Machine-learning estimates, not calculations

Within ML-estimated r²SCAN+rVV10, an Ir(111) coating on B-terminated aluminium diboride-structured YB2(0001) (remark: this method has passed no lab check, and failed one on pairs that react) is found to have a work of separation W_sep of 5.51 J m⁻². trigonal La2O3(01-11)/trigonal La2O2S(0001) was studied in ML-estimated r²SCAN+rVV10, where its work of separation W_sep equals 1.48 J m⁻². hexagonal MgB2(10-11)/hexagonal Ta5N6(0001) was studied in ML-estimated r²SCAN+rVV10, where its work of separation W_sep equals 2.73 J m⁻². Within ML-estimated r²SCAN+rVV10, Cmcm ScGe(001) on Pm-3m BaNbO3(100) is found to have a work of separation W_sep of 1.64 J m⁻².